{"formula": "amorphous As24Ge35Se29Te12", "xc": "ML-r2SCAN+D3", "remark": "a learned potential made the glass", "formation energy [eV/atom]": -0.01}
{"formula": "amorphous Ti73Ge17Ga10 oxide", "xc": "ML-r2SCAN with HSE06's shift", "remark": "a learned potential made the glass; this method failed a lab check", "predicted Tauc gap [eV]": 4.13}